Output of a DFT surrogate for known or invented materials (not calculations).

Cd0.5Mg0.5S0.9375Se0.0625/GaAsSb (Sb content 50%), pseudomorphic on GaAs(001) | ML-HSE06+SOC (remark: this method failed a lab check) | barrier height for electrons going from Cd0.5Mg0.5S0.9375Se0.0625 to GaAs0.5Sb0.5 0.24 eV
FrRbI2 in Pm-3m | ML-r²SCAN+rVV10 | formation energy per atom -1.71 eV atom⁻¹
trigonal tin diselenide (0001) on a cubic barium selenide (100) substrate | ML-r²SCAN+rVV10 (remark: this method failed a lab check) | interface separation energy 0.35 J/m2
NaP8O12(PF6) in Pmmm | ML-HSE | optical dielectric constant 2.26
Ba3La3Sc2Ag4 in Cmmm, La interstitial migration, path: the easiest | ML-r²SCAN on a learned potential's paths | migration barrier Em 0.39 eV
yttrium(0001)–single-layer tin monosulfide interface | ML-r²SCAN+rVV10 | unrelaxed work of separation W_sep 4.32 J/m2
Ba3W2O8(SeO3) in P-1 | ML-r²SCAN+U | hole mass 12.6 mₑ
Mn2In4Fe2O11 in P2 | ML-r²SCAN+U | CBM effective mass 0.67 mₑ
Ba5B4WO14 in P2221 | ML-HSE | optical dielectric constant 3.06
VCr3Ni12 in P4/mmm | ML-PBEsol+SOC | room-temperature resistivity 31.3 uOhm cm
HfGeBr6 in C2 | ML-r²SCAN, averaged at 300 K, over all directions | average hole effective mass 1.80 mₑ
Mn2SnGe4O12 in P4/nbm | ML-r²SCAN+U and HSE06 | optical dielectric constant 3.46
Ti4SnGeN2 in P-6m2 | ML-r²SCAN | bare plasma frequency ωpl 4.57 eV
rhenium monosilicide/SiGe(001) | ML-r²SCAN with HSE06 band edges (remark: this method failed a lab check) | Schottky barrier to the conduction band 0.79 eV
Hf6CoPt2 in P-62m, neutral Co vacancy, Co-rich | ML-r²SCAN | formation enthalpy 1.92 eV
Fm-3m Ca(100) on Fm-3m BaS(100) | ML-r²SCAN+rVV10 (remark: this method failed a lab check) | interface separation energy 0.56 J/m2